Approximate values: calculated results with some random noise added.

The approximate HSE06 + spin-orbit coupling functional places the barrier height for holes going from Al₀.₃₇₅Ga₀.₆₂₅As₀.₂₅Sb₀.₇₅ to In₀.₂₅Al₀.₇₅As₀.₂₅Sb₀.₇₅ for Al0.375Ga0.625As0.25Sb0.75/In0.25Al0.75As0.25Sb0.75 on InAs(001) at -0.1 eV.
Using approximate r2SCAN with HSE06 band edges, we find that the p-type Schottky barrier height for the amorphous HfO₂–crystalline AuIr interface (remark: a learned potential made the glass; doubtful) is 2.88 eV.
Within the approximate HSE approximation, the metastable (7+/8+) transition level above the valence band for N on O's site next to interstitial H in anatase TiO2 (I41/amd) (remark: the host may rearrange around N_O–H_i(+8); N_O–H_i(+8) may not be converged) takes the value about 1.6 eV.
The Em along [0 0 1] for Crᵢ diffusion in β-Si₃N₄ (P6₃/m, 1+ charge state, unpaired electrons: 5), according to approximate HSE, is 0.24 eV.
As for Sn substituting for Ga next to Cd substituting for Ga (Sn_Ga–Cd_Ga) in alpha-GaN, the (0/1+) donor level above the valence band with approximate r²SCAN comes out at 0.28 eV.
